phosphorus [Cmce], H interstitial defect (H<sub>i</sub>), optimal growth conditions for forming the defect; ML-r²SCAN+rVV10 with HSE06 band edges (remark: further charges may be stable); formation energy with Fermi level in mid gap 1.69 eV
CuAlGeTe<sub>4</sub> [I-4], vacancy on the Al sublattice (V<sub>Al</sub>), optimal growth conditions for forming the defect; ML-r²SCAN with HSE06 band edges (remark: further charges may be stable); formation energy with Fermi level in mid gap 1.44 eV
lithium metaarsenite [P6<sub>3</sub>/mmc], vacancy on the O sublattice (V<sub>O</sub>), optimal growth conditions for forming the defect; ML-r²SCAN with HSE06 band edges (remark: further charges may be stable); formation energy with Fermi level in mid gap 1.54 eV
Nd4Al2O9 [P21/c], interstitial O, in the growth that favours it most; ML-r²SCAN with HSE06 band edges (remark: further charges may be stable); formation energy with Fermi level in mid gap 0.82 eV
MgSe<sub>2</sub> [Pa-3], N-for-Se substitution (N<sub>Se</sub>), optimal growth conditions for forming the defect; ML-r²SCAN with HSE06 band edges (remark: further charges may be stable); formation energy with Fermi level in mid gap 3.23 eV
Ba<sub>5</sub>Ta<sub>2</sub>O<sub>10</sub> [P1], O-on-Ta antisite defect (O<sub>Ta</sub>), optimal growth conditions for forming the defect; ML-r²SCAN with HSE06 band edges (remark: further charges may be stable); formation energy with Fermi level in mid gap 2.09 eV
La3CuPSe7 [P63], Cu vacancy, in the growth that favours it most; ML-r²SCAN+rVV10 with HSE06 band edges (remark: further charges may be stable); formation energy with Fermi level in mid gap -0.05 eV
iron trigallide [P4<sub>2</sub>/mnm], Cr-for-Ga substitution (Cr<sub>Ga</sub>), optimal growth conditions for forming the defect; ML-r²SCAN with HSE06 band edges (remark: further charges may be stable); formation energy with Fermi level in mid gap 1.54 eV
BiInTeSe<sub>2</sub> [P2<sub>1</sub>/m], Se-on-Te antisite defect (Se<sub>Te</sub>), optimal growth conditions for forming the defect; ML-r²SCAN+rVV10 with HSE06 band edges (remark: further charges may be stable); formation energy with Fermi level in mid gap 0.00 eV
Rb<sub>2</sub>CdSn<sub>2</sub>S<sub>4</sub> [Iba2], S-on-Sn antisite defect (S<sub>Sn</sub>), optimal growth conditions for forming the defect; ML-r²SCAN+rVV10 with HSE06 band edges (remark: further charges may be stable); formation energy with Fermi level in mid gap 1.43 eV
AgAlGe2As4 [I-4], interstitial Cu; an ML model of the study of a defect (r²SCAN, against HSE06's band edges) (remark: further charges may be stable); defect's formation energy in mid-gap, under the growth that favours it 1.23 eV
NaMgZnBeScSe5 [R3m], La on Na's site; an ML model of the study of a defect (r²SCAN, against HSE06's band edges) (remark: further charges may be stable); defect's formation energy in mid-gap, under the growth that favours it 0.20 eV
CaZnSi<sub>2</sub>O<sub>6</sub> [C2/c], Li-for-Zn substitution (Li<sub>Zn</sub>), optimal growth conditions for forming the defect; ML-r²SCAN with HSE06 band edges (remark: further charges may be stable); formation energy with Fermi level in mid gap -0.14 eV
Ca3MgSnTe5 [R-3m], Ca on Mg's site, in the growth that favours it most; ML-r²SCAN with HSE06 band edges (remark: further charges may be stable); formation energy with Fermi level in mid gap -0.10 eV
BeCN<sub>2</sub> [I-4m2], H interstitial defect (H<sub>i</sub>); an ML model of the study of a defect (r²SCAN, against HSE06's band edges) (remark: further charges may be stable); defect's formation energy in mid-gap, under the growth that favours it 1.94 eV
Mg<sub>2</sub>HgTe<sub>3</sub> [Cc], Ir-for-Mg substitution (Ir<sub>Mg</sub>), optimal growth conditions for forming the defect; ML-r²SCAN+rVV10 with HSE06 band edges (remark: further charges may be stable); formation energy with Fermi level in mid gap 2.34 eV